Machine-learning estimates, not calculations

Within ML-predicted HSE06, Nb on the Ga site paired with a vacancy on the Ga site in InGaZnO4 (P2/m) (an ordered alloy) (remark: shallow levels aren't counted) is found to have a thermodynamic charge transition level (0/-1) from the valence band of 1.13 eV.
A K atom at an interstitial site beside a vacant C site in 4H-SiC was studied in ML-estimated HSE06 (remark: shallow levels aren't counted), where its +2/+1 transition level relative to the CBM (downward) equals 2 eV.
Within estimated r2SCAN, substitutional In on the Ti sublattice diffusing with a Ti vacancy in TiC (rock-salt) is found to have a migration enthalpy of 5.33 eV.
Zn substituting for Si and F on the O sublattice side by side in Si2N2O (Cmc21) was studied in surrogate HSE06, where its reaction energy gain for F_O(+1) + Zn_Si(-1) → F_O–Zn_Si(0) equals 2.02 eV.